Approximate values from a learned model

HfPt3 on Ge(111)
functional: ML-r2SCAN with HSE06 band edges
remark: this method failed a lab check
Schottky barrier to the conduction band: 0.66 eV

Pb0.5Sr0.5ZrO3–BaTiO3 heterointerface, strained to BaTiO3 (001)
functional: an ML model of a dielectric-dependent hybrid + SOC
remark: this method failed a lab check
valence band lineup (Sr0.5Pb0.5ZrO3 measured from BaTiO3): 0.64 eV

Ge channel with a ScTaO4 dielectric
functional: ML-r2SCAN with hybrid band edges
remark: a learned potential made the glass; this method failed a lab check
conduction band lineup (ScTaO4 measured from Ge): 2.15 eV

ordered Ta1.5Nb0.5Ni (Fmm2, no. 42)
functional: ML-HSE06
predicted energy gap: 0.00 eV

TiTbO3Cl (C2/m, no. 12)
functional: ML-r²SCAN
modulus of rigidity (G): 43.2 GPa

In9Sb8N (P1), (10-1) surface
functional: ML-r²SCAN
vacuum work function: 4.61 eV

NbAg2KSe4 (Ama2, no. 40), native Se interstitial
functional: ML-HSE06
remark: further charges may be stable
ε(0/-) − Ev: 1.75 eV

Be4Cu2O5 (C2, no. 5)
functional: ML-r2SCAN+U
predicted energy gap: 2.30 eV

amorphous Ti-Si-O (cation ratio Ti:Si = 84:16)
functional: ML-r²SCAN
remark: a learned potential made the glass
static dielectric constant ε0: 22.6

crystalline RuTi deposited on Al2O3, with 4.5 interfacial O atoms per nm²
functional: ML-r²SCAN
remark: a learned potential made the glass
unrelaxed interfacial separation energy per unit area: 3.01 J m⁻²

Sn2GaLi2 (I4_1/amd, no. 141), (001) surface plane
functional: ML-r²SCAN
vacuum work function: 4.03 eV

manganotantalite (manganese(II) tantalate)
functional: ML-HSE06
optical dielectric constant: 4.45